Surrogate-model predictions

Formula; Space group; Case; Functional; Result
BN; F-43m; Al atom occupying a B site next to Ca at a B site; ML-predicted HSE06; energy lowering upon pairing, Al_B(0) + Ca_B(-1) → Al_B–Ca_B(-1) -0.27 eV
wurtzite GaN; -; B substituting for Ga next to Ti occupying one Ga site; ML-predicted HSE06; binding energy (positive if they attract) (between neutral defects) 0.15 eV
monoclinic HfO2; -; complex of a V_Hf vacancy and a V_Hf vacancy; ML-HSE06; E_B (neutral) 1.13 eV
MgO; Fm-3m; C on the Mg sublattice as a nearest neighbour of the Al_Mg substitutional defect; ML-estimated HSE06; binding energy (positive if they attract) (Fermi level at mid-gap) -0.15 eV